Machine-learning estimates, not calculations

* SiC (P63mc), P migration by the interstitial mechanism, 4H, charge 0: ML-predicted r2SCAN migration barrier 1.44 eV
* rutile GeO2, C_O-Si_Ge pair: ML-HSE06 energy released by the reaction C_O(+4) + Si_Ge(0) → C_O–Si_Ge(+4) 0.5 eV